Estimated by a model fitted to DFT

{"formula": "SiC", "sg": "P63mc", "case": "As migration by the interstitial mechanism, 4H, charge +1", "xc": "ML-predicted r2SCAN meta-GGA", "migration barrier [eV]": 1.98}
{"formula": "HfO2", "sg": "Pca21", "case": "S on O's site next to interstitial F", "xc": "ML-HSE06 hybrid DFT", "pairing energy for neutral pair from neutral constituents (positive means attraction) [eV]": 1.21}
{"formula": "monoclinic zirconia", "case": "Be-on-Zr substitution next to a vacant Zr site", "xc": "surrogate HSE06 hybrid DFT", "pairing energy for (Be_Zr-Va_Zr)′ formed from Be_Zr′ + Va_Zr× (positive means attraction) [eV]": 1.34}
{"formula": "θ-alumina", "case": "Cl-on-O substitution next to a Lu-on-Al substitution", "xc": "ML-HSE06 hybrid DFT", "pairing energy for (Cl_O-Lu_Al)•• formed from Cl_O• + Lu_Al• (positive means attraction) [eV]": 0.06}